Compound; Functional; Energy per unit interface area [J/m2]
TiCu2Al/InAlP2(110) stack; ML-DFT-r2SCAN; 0.81
Mn5Si3/BeTe(110) stack; ML-DFT-r2SCAN; 2.66
Zr2Ni/InAlP2(001) stack; ML-DFT-r2SCAN; -0.92
HfSi/c-BN(001) stack; ML-DFT-r2SCAN; 2.90
MgGa2/AlN(000-1) stack; ML-DFT-r2SCAN; 1.50
TaPd2/ZnS(001) stack; ML-DFT-r2SCAN; 1.02
Zr5Ge3/diamond(111) stack; ML-DFT-r2SCAN; 3.18
Pd3Sn/Si(111) stack; ML-DFT-r2SCAN; -0.12
NiP/N-terminated diamond(001) stack; ML-DFT-r2SCAN; 3.51
NiZn/InGaAs2(001) stack; ML-DFT-r2SCAN; 0.89
Ta2Ni/CdS(10-10) stack; ML-DFT-r2SCAN; 0.38
VSi2/InAs(001) stack; ML-DFT-r2SCAN; 1.64
YZn12/GaAs(110) stack; ML-DFT-r2SCAN; 0.71
Y2C/CdSe(10-10) stack; ML-DFT-r2SCAN; -2.20
MgEr/ZnS(001) stack; ML-DFT-r2SCAN; -2.40
Er3Si5 on O-terminated diamond(111); ML-DFT-r2SCAN; -6.01